Surrogate-model predictions

surrogate HSE06 run on monoclinic HfO2 (P21/c), calcium dopant on a hafnium site adjacent to a vanadium interstitial defect finished: binding energy (positive if they attract) (Ca_Hf(-2) + vanadium_i(+3) → Ca_Hf–vanadium_i(+1)) = 2.02 eV
ML-estimated HSE06 run on wurtzite BeO (P63mc), phosphorus–copper complex (P_O–Cu_i) finished: binding energy (positive if they attract) (P_O(+1) + Cu_i(+2) → P_O–Cu_i(+3)) = -0.32 eV
ML-predicted HSE06 run on 4H-SiC (P63mc), boron–antimony complex (B_C–Sb_Si) finished: binding energy (positive if they attract) (Fermi level at the valence band's top) = 0.5 eV
ML-HSE06 run on monoclinic ZrO2, silicon–strontium complex (Si_O–Sr_Zr) finished: binding energy (positive if they attract) (Si_O(+1) + Sr_Zr(-2) → Si_O–Sr_Zr(-1)) = 1.17 eV
ML-estimated HSE06 run on wurtzite ZnO (P63mc), silver–potassium complex (Ag_Zn–K_i) finished: binding energy (positive if they attract) (Fermi level at the valence band's top) = 0.06 eV
estimated HSE06 run on zinc-blende CdTe, calcium–chromium complex (Ca_Cd–Cr_i) finished: binding energy (positive if they attract) (Ca_Cd(0) + Cr_i(+1) → Ca_Cd–Cr_i(+1)) = 0.17 eV
ML-predicted HSE06 run on ordered Hf0.5Zr0.5O2 (Pc), gallium–hydrogen complex (Ga_Hf–H_i), alloy in an ordered configuration finished: binding energy (positive if they attract) (Fermi level at the host's own trapped hole's level) = 0.11 eV
surrogate HSE06 run on diamond-cubic Ge, aluminum–magnesium complex (Al_Ge–Mg_Ge) finished: binding energy (positive if they attract) (Fermi level at the valence band's top) = -0.14 eV
ML-HSE06 run on cuprite Cu2O, fluorine–indium complex (F_O–In_Cu) finished: binding energy (positive if they attract) (F_O(0) + In_Cu(+1) → F_O–In_Cu(+1)) = 0.43 eV
surrogate HSE06 run on β-Si3N4 (P63/m), aluminum–scandium complex (Al_Si–Sc_Si) finished: binding energy (positive if they attract) (Al_Si(-1) + Sc_Si(-1) → Al_Si–Sc_Si(-2)) = -0.74 eV
ML-HSE06 run on zinc-blende GaAs (F-43m), In on Ga's site next to Sr on Ga's site finished: binding energy (positive if they attract) (In_Ga(0) + Sr_Ga(0) → In_Ga–Sr_Ga(0)) = 0.02 eV
ML-estimated HSE06 run on diamond (C), fluorine–platinum complex (F_C–Pt_C) finished: binding energy (positive if they attract) (Fermi level at the conduction band's bottom) = 4.21 eV
ML-HSE06 run on Si-I, silver–platinum complex (Ag_Si–Pt_Si) finished: binding energy (positive if they attract) (Fermi level at the valence band's top) = 1.25 eV
ML-HSE06 run on zinc-blende Si0.5Ge0.5, platinum–tin complex (Pt_Si–Sn_Ge), alloy in an ordered configuration finished: binding energy (positive if they attract) (Fermi level at the valence band's top) = 0.22 eV
surrogate HSE06 run on Si2N2O (Cmc21), Mg on Si's site next to Ti on Si's site finished: binding energy (positive if they attract) (between neutral defects) = 0.76 eV
ML-predicted HSE06 run on w-AlN, gallium–silicon complex (Ga_Al–Si_N) finished: binding energy (positive if they attract) (Ga_Al(0) + Si_N(+1) → Ga_Al–Si_N(+1)) = 0.3 eV
surrogate HSE06 run on 2H-WS2, tantalum–titanium complex (Ta_W–Ti_W) finished: binding energy (positive if they attract) (Ta_W(-1) + Ti_W(-1) → Ta_W–Ti_W(-2)) = -0.57 eV
ML-predicted HSE06 run on BN (F-43m), magnesium–scandium complex (Mg_B–Sc_B) finished: binding energy (positive if they attract) (Mg_B(+1) + Sc_B(0) → Mg_B–Sc_B(+1)) = 0.79 eV
estimated HSE06 run on zircon-type HfSiO4, copper–lanthanum complex (Cu_Si–La_Si) finished: binding energy (positive if they attract) (between neutral defects) = 0.86 eV
ML-HSE06 run on bixbyite In2O3 (Ia-3), titanium–titanium complex (Ti_In–Ti_In) finished: binding energy (positive if they attract) (Fermi level at the host's own trapped hole's level) = -0.25 eV
surrogate HSE06 run on wurtzite GaN, calcium–yttrium complex (Ca_Ga–Y_Ga) finished: binding energy (positive if they attract) (Ca_Ga(0) + Y_Ga(0) → Ca_Ga–Y_Ga(0)) = -0.01 eV
surrogate HSE06 run on theta-Al2O3 (C2/m), N on O's site next to Zr on Al's site finished: binding energy (positive if they attract) (Fermi level at mid-gap) = 1.02 eV
estimated HSE06 run on β-Ga2O3 (C2/m), Mo on Ga's site next to interstitial Cr finished: binding energy (positive if they attract) (Mo_Ga(+1) + Cr_i(+1) → Mo_Ga–Cr_i(+2)) = -0.06 eV
estimated HSE06 run on rutile (TiO2), magnesium–carbon complex (Mg_Ti–C_i) finished: binding energy (positive if they attract) (Mg_Ti(-2) + C_i(+4) → Mg_Ti–C_i(+2)) = 0.87 eV
ML-HSE06 run on alpha-quartz SiO2, vacancy–nitrogen complex (V_Si–N_i) finished: binding energy (positive if they attract) (between neutral defects) = 4.11 eV
surrogate HSE06 run on 2H-WSe2 (P63/mmc), hafnium–strontium complex (Hf_W–Sr_W) finished: binding energy (positive if they attract) (Hf_W(-1) + Sr_W(0) → Hf_W–Sr_W(-1)) = 1 eV
ML-predicted HSE06 run on InGaZnO4 (P2/m), potassium–lanthanum complex (K_In–La_Zn), alloy in an ordered configuration finished: binding energy (positive if they attract) (K_In(+1) + La_Zn(+1) → K_In–La_Zn(+2)) = 0.01 eV
surrogate HSE06 run on cubic AlAs, carbon–manganese complex (C_As–Mn_i) finished: binding energy (positive if they attract) (C_As(-1) + Mn_i(0) → C_As–Mn_i(-1)) = 0.22 eV
ML-predicted HSE06 run on 3C-GaP, calcium–yttrium complex (Ca_Ga–Y_Ga) finished: binding energy (positive if they attract) (between neutral defects) = -0.09 eV
ML-predicted HSE06 run on zircon-type ZrSiO4, boron–magnesium complex (B_Si–Mg_Si) finished: binding energy (positive if they attract) (B_Si(-1) + Mg_Si(0) → B_Si–Mg_Si(-1)) = 1.03 eV
ML-estimated HSE06 run on MgO (Fm-3m), vacancy–chromium complex (V_Mg–Cr_i) finished: binding energy (positive if they attract) (v_Mg(-1) + Cr_i(+3) → v_Mg–Cr_i(+2)) = 3.55 eV